# Machine-learning estimates for real and hypothetical materials

Compound; Symmetry; Functional; Result
Pd(100)/monolayer Bi2Se3 contact; -; ML-r²SCAN+rVV10; unrelaxed work of separation W_sep 2.35 J/m^2
Ba4Ga2ZrTeO12; C2/m; ML-r²SCAN; optical dielectric constant calculated with r2SCAN 4.42